{"compound": "MgMnF₆(001) slab", "space_group": "R-3", "system": "from the bulk band edges", "method": "ML-hybrid DFT (HSE06)", "ionization energy [eV]": 12.0}
{"compound": "SrMgSbCl(10-10) slab", "space_group": "R-3m", "system": "from the bulk band edges", "method": "ML-hybrid DFT (HSE06)", "ionization energy [eV]": 4.2}
{"compound": "Ti2O3(SO4)", "space_group": "Cccm", "system": "(110) surface, from the bulk band edges", "method": "ML-DFT (r2SCAN)", "ionization energy [eV]": 8.5}
{"compound": "Mg₂Ge₂Sb₃P(30-1) slab", "space_group": "C2", "system": "from the bulk band edges", "method": "ML-DFT (r2SCAN)", "ionization energy [eV]": 4.9}
{"compound": "ordered In₁.₅Al₀.₅O₃(010) slab", "space_group": "Pna2₁", "system": "from the bulk band edges", "method": "ML-r2SCAN+U", "ionization energy [eV]": 7.7}
{"compound": "In2AsO4I", "space_group": "P-1", "system": "(110) surface, from the bulk band edges", "method": "ML-DFT (r2SCAN)", "ionization energy [eV]": 6.5}
{"compound": "Mn10H12Cl10S8", "space_group": "P-1", "system": "(001) surface, from the bulk band edges", "method": "ML-hybrid DFT (HSE06)", "ionization energy [eV]": 6.5}
{"compound": "SnMnF₆(111) slab", "space_group": "Fm-3m", "system": "from the bulk band edges", "method": "ML-DFT (r2SCAN)", "ionization energy [eV]": 7.4}
{"compound": "Ba₃Mn₄Zn₄As₄Te₅(001) slab", "space_group": "P1", "system": "from the bulk band edges", "method": "ML-r2SCAN+rVV10", "ionization energy [eV]": 4.7}
{"compound": "CaIn2O4", "space_group": "Fd-3m", "system": "(311) surface, from the bulk band edges", "method": "ML-hybrid DFT (HSE06)", "ionization energy [eV]": 6.5}
{"compound": "C₂₀H₁₆CoN₆O₁₀(100) slab", "space_group": "P-1", "system": "from the bulk band edges", "method": "ML-r2SCAN+rVV10", "ionization energy [eV]": 5.3}
{"compound": "AgNbO₄(10-1) slab", "space_group": "P2/c", "system": "from the bulk band edges", "method": "ML-hybrid DFT (HSE06)", "ionization energy [eV]": 8.0}
{"compound": "Al2Ge2O7", "space_group": "C2/c", "system": "(110) surface, from the bulk band edges", "method": "ML-hybrid DFT (HSE06)", "ionization energy [eV]": 8.9}
{"compound": "BaCd₂As₂(10-10) slab", "space_group": "P-3m1", "system": "from the bulk band edges", "method": "ML-hybrid DFT (HSE06)", "ionization energy [eV]": 3.2}
{"compound": "ordered Cd₀.₈Hg₀.₂S(100) slab", "space_group": "I-4", "system": "from the bulk band edges", "method": "ML-hybrid DFT (HSE06)", "ionization energy [eV]": 6.5}
{"compound": "Mg₂HgF₆(010) slab", "space_group": "Fddd", "system": "from the bulk band edges", "method": "ML-DFT (r2SCAN)", "ionization energy [eV]": 8.8}